Q: What does ML-r2SCAN meta-GGA give for CrGaP2 (space group R3m)?
A: The maximum longitudinal piezoelectric voltage coefficient g33* is 12 mV m/N.